Surrogate-model predictions

surrogate r²SCAN run on TiO2 in I41/amd, H migration by the interstitial mechanism, anatase, charge -1 finished: migration barrier = 0.71 eV
ML-predicted r²SCAN run on BN in F-43m, diffusion of B-site Nb via B vacancies, zinc-blende, q = -1 finished: migration barrier = 4.01 eV
ML-estimated HSE06 run on BAs in F-43m, Zr migration by the interstitial mechanism, zinc-blende, charge +4 finished: migration barrier = 2.88 eV
ML-predicted r²SCAN run on SiC in P6_3mc, migration of the Mn interstitial, 4H, q = +2 finished: migration barrier = 2.8 eV
surrogate r²SCAN run on TiC in Fm-3m, diffusion of C-site O via C vacancies, rock-salt finished: migration barrier = 3.72 eV
ML-predicted HSE06 run on Y3Al5O12 in Ia-3d, migration of the Sb interstitial, garnet, q = +5 finished: migration barrier = 2.11 eV
ML-HSE06 run on GaAs in F-43m, migration of the Fe interstitial, zinc-blende, q = 0 finished: migration barrier = 0.51 eV
ML-estimated HSE06 run on HfO2 in P21/c, Fe migration by the interstitial mechanism, monoclinic, charge +1 finished: migration barrier = 2.89 eV
ML-HSE06 run on AlAs in F-43m, migration of the Sb interstitial, zinc-blende, q = +1 finished: migration barrier = 1.08 eV
surrogate r²SCAN run on In2O3 in Ia-3, diffusion of In-site Mn via In vacancies, bixbyite, q = -1 finished: migration barrier = 2.67 eV
ML-HSE06 run on ZnTe in F-43m, migration of the Al interstitial, zinc-blende, q = +1 finished: migration barrier = 0.99 eV
ML-r²SCAN run on Ge in Fd-3m, diffusion of Ge-site Ta via Ge vacancies, diamond-cubic, q = 0 finished: migration barrier = 1.73 eV
ML-predicted r²SCAN run on SnO2 in P4_2/mnm, migration of the S interstitial, rutile, q = +4 finished: migration barrier = 1.64 eV
surrogate r²SCAN run on ZnS in F-43m, migration of the I interstitial, zinc-blende, q = -1 finished: migration barrier = 0.67 eV
ML-estimated r²SCAN run on Ga2O3 in C2/m, Cu migration by the vacancy mechanism, β-phase, on Ga's site, paired with a vacancy of Ga, charge -5 finished: migration barrier = 1.75 eV
surrogate HSE06 run on CaF2 in Fm-3m, Si migration by the interstitial mechanism, fluorite-type, charge +4 finished: migration barrier = 2.45 eV